Neural-network predictions for possibly hypothetical materials:

ML-r2SCAN meta-GGA run on Ni₂RhY₂ (C2/m, No. 12) finished: resistivity times mean free path = 19.9 ×10⁻¹⁶ Ω m²
ML-r2SCAN meta-GGA run on ScRuPd6 (Fm-3m) finished: resistivity times mean free path = 12.2 ×10⁻¹⁶ Ω m²
ML-r2SCAN meta-GGA run on Sn₂MgSc₆ (P4₂/mnm, No. 136) finished: resistivity times mean free path = 30.6 ×10⁻¹⁶ Ω m²
ML-r2SCAN meta-GGA run on Al₄Rh₂La₃ (C2/m, No. 12) finished: resistivity times mean free path = 21.8 ×10⁻¹⁶ Ω m²
ML-r2SCAN+rVV10 run on Co₁₄La₄₄CN₇ (R3, No. 146) finished: resistivity times mean free path = 56.6 ×10⁻¹⁶ Ω m²
ML-r2SCAN meta-GGA run on RhPtNiFeSe₈ (P4/mmm, No. 123) finished: resistivity times mean free path = 29.0 ×10⁻¹⁶ Ω m²
ML-r2SCAN meta-GGA run on AlFe₂Ge₂ (P4̄c2, No. 116) finished: resistivity times mean free path = 42.3 ×10⁻¹⁶ Ω m²
ML-r2SCAN meta-GGA run on Y3Ni7P4 (C2/m) finished: resistivity times mean free path = 21.5 ×10⁻¹⁶ Ω m²
ML-r2SCAN meta-GGA run on Ga₂PdAg₃ (C2/m, No. 12) finished: resistivity times mean free path = 13.7 ×10⁻¹⁶ Ω m²
ML-r2SCAN meta-GGA run on Y₃Ge₄ (I4/mmm, No. 139) finished: resistivity times mean free path = 22.8 ×10⁻¹⁶ Ω m²
ML-r2SCAN meta-GGA run on Ni₂Ge₂As₃P (P6₃/mmc, No. 194) finished: resistivity times mean free path = 15.9 ×10⁻¹⁶ Ω m²
ML-r2SCAN+rVV10 run on La8As3Te4Se (R-3m) finished: resistivity times mean free path = 30.3 ×10⁻¹⁶ Ω m²
ML-r2SCAN meta-GGA run on InIrCa₄ (P2₁/m, No. 11) finished: resistivity times mean free path = 38.8 ×10⁻¹⁶ Ω m²
ML-r2SCAN meta-GGA run on Pd₂Sr₂Ge₃ (Cmcm, No. 63) finished: resistivity times mean free path = 28.6 ×10⁻¹⁶ Ω m²
ML-r2SCAN meta-GGA run on Au₃MgBa₂As₄ (P4̄m2, No. 115) finished: resistivity times mean free path = 33.2 ×10⁻¹⁶ Ω m²
ML-r2SCAN+rVV10 run on InLa₄TeSe₂ (Imma, No. 74) finished: resistivity times mean free path = 30.3 ×10⁻¹⁶ Ω m²